Estimates only: a machine-learned model predicted what each named method would give, and no value below is a calculation or measurement. Some random noise has been added.

According to surrogate HSE06, the total complex binding energy (summed formation energies of the neutral constituents minus that of the neutral cluster) for a single Si2Se2V defect in diamond-cubic Ge (Fd-3m, No. 227) equals about 4.0 eV.
Surrogate HSE06 puts the neutral-pair binding energy for substitutional Si on the Mo site and a single N atom replacing Mo in adjacent positions in the 1L-MoTe2 lattice at about 0.5 eV.
The short answer is that the surrogate r2SCAN+rVV10 film-substrate work of separation (including relaxation, with the impurity remaining on the surface where it is more stable) for Ag(001)/MoB2(10-14) with 8.6e14 atoms/cm² of B between film and substrate (remark: this method has passed no lab check, and failed one on pairs that react) is about 2.3 J/m^2.
We consider interstitial H next to interstitial Hf in tetragonal SrTiO3 (I4/mcm), for which the surrogate HSE06 pairing energy for neutral defects (energy released on pairing) is 0.5 eV.
What does surrogate r2SCAN give for the best-site segregation energy of an extra Al atom between lattice sites at the junction of NiB and Si(110) (remark: an idealized interface)? -2.62 eV.
For Nb on Ge's site next to interstitial Fe in diamond-cubic Ge (Fd-3m), the pair binding energy (> 0 is attractive) for neutral pair from neutral constituents expected from surrogate HSE06 is 1.6 eV.
